Rough figures, taken from calculations and perturbed at random.

In approximate r2SCAN, the segregation energy from bulk GaP associated with the GaP/Si(001) heterojunction with Na incorporated interstitially at the interface (1.69×10¹⁴ per cm²) is -0.17 eV.
[approximate HSE06] The metastable E(+2/+1) - E_VBM for a defect pair of substitutional nitrogen on the oxygen site and substitutional strontium on the hafnium site in monoclinic HfO2 is 1.97 eV.
Going by approximate r2SCAN+rVV10 with HSE06 band edges, the conduction-band offset (AlP minus TlI) for the cubic AlP(110)/yellow TlI(001) interface should be about 0.16 eV.
For a substitutional Be impurity (Al or Ga site) at the AlAs/GaAs(001) interface (1.56×10¹⁴ per cm²), approximate HSE06 gives the total energy with the impurity replacing Ga in the fourth atomic layer of GaAs minus that with it at the main interface site as about 0.0 eV.
Turning to a defect pair of substitutional aluminum on the gallium site and a nitrogen interstitial in hexagonal GaN, the approximate HSE06 E(0/-1) - E_VBM amounts to 2.70 eV.
For Se for Ge in plane 3 (site 3, with 3 Ge and 1 Si as neighbours) at a contact of amorphous Ti0.62(Si,Ge)0.38 on Si0.5Ge0.5, sample 4, the electron SBH shift expected from approximate r2SCAN (Ansatz, on VASP's structure) is about -0.27 eV.
